Estimates for ideal, clean interfaces

P63/mmc Ru(10-11) on Pnma IrSi(101) by estimated r²SCAN+rVV10 → separation work 4.8 J/m²
SrCaSn(001)/SiO<sub>2</sub>(101) [I-42d] interface by estimated r²SCAN+rVV10 → separation work 2.6 J/m²
La(001) coating on MgB<sub>2</sub>(10−11) by estimated r²SCAN+rVV10 (remark: this method has passed no lab check, and failed one on pairs that react) → ideal work of separation (W<sub>sep</sub>) 2.3 J/m²
La<sub>4</sub>Ti<sub>3</sub>O<sub>12</sub>(0001)/CdTe(111)A interface by estimated r²SCAN+rVV10 → separation work 0.4 J/m²
cubic C(110)/LaLuO<sub>3</sub>(001) interface by estimated r²SCAN+rVV10 → separation work 2.5 J/m²
Mo<sub>2</sub>GaC(0001)/LaCu<sub>2</sub>(10-11) interface by estimated r²SCAN+rVV10 → separation work 3.3 J/m²
I-42d CuAlSe2(110) on P-3m1 SrZn2P2(10-11) by estimated r²SCAN+rVV10 → separation work 0.5 J/m²
WO<sub>3</sub>(001)/hexagonal GaN(10-10) interface by estimated r²SCAN+rVV10 → separation work 0.8 J/m²
ZnTe(111)A/CaAgAs(10-10) interface by estimated r²SCAN+rVV10 → separation work 1 J/m²
Cd(0001) coating on CaZrO<sub>3</sub>(001) by estimated r²SCAN+rVV10 (remark: this method failed a lab check: a work of adhesion's change between two substrates) → ideal work of separation (W<sub>sep</sub>) 0.6 J/m²
CuAu(101)/NbIr(101) interface by estimated r²SCAN+rVV10 → separation work 3.4 J/m²
Nb(110) coating on α-cristobalite-type SiO<sub>2</sub>(111) by estimated r²SCAN+rVV10 (remark: this method failed a lab check: a work of adhesion's change between two substrates) → ideal work of separation (W<sub>sep</sub>) 1.5 J/m²